formula & method & remark & n-SBH [eV] \\
\hline
SrMg (110) [Pm-3m]/Li$_{3}$N (10-10) [P6/mmm] interface & ML-r2SCAN+rVV10 with HSE06 band edges & this method failed a lab check & 0.21 \\
NbSe$_{2}$ (0001) [P6$_{3}$/mmc]/Dy$_{2}$O$_{3}$ (110) [Ia-3] interface & ML-r2SCAN+rVV10 with HSE06 band edges & this method failed a lab check; 4f levels left out & 4.28 \\
TiN (100) [Fm-3m]/V$_{2}$O$_{5}$ (001) [P2$_{1}$/m] interface & ML-r2SCAN+rVV10 with HSE06 band edges & this method failed a lab check & 0.33 \\
YSe (100) [Fm-3m]/BaZrO$_{3}$ (100) [Pm-3m] interface & ML-r2SCAN+rVV10 with HSE06 band edges & this method failed a lab check & 0.08 \\
R32 Ni3S2(10-11) on I-42d SiO2(101) & ML-r2SCAN+rVV10 with HSE06 band edges & this method failed a lab check & 3.54 \\
HfN (100) [Fm-3m]/PbTiO$_{3}$ (100) [P4mm] interface & ML-r2SCAN+rVV10 with HSE06 band edges & this method failed a lab check & 0.12 \\
Ag (100) [Fm-3m]/Cs$_{2}$S (001) [Pnma] interface & ML-r2SCAN+rVV10 with HSE06 band edges & this method failed a lab check & 1.77 \\
Ag (111) [Fm-3m]/ScAlO$_{3}$ (110) [Pnma] interface & ML-r2SCAN+rVV10 with HSE06 band edges & this method failed a lab check & 2.82 \\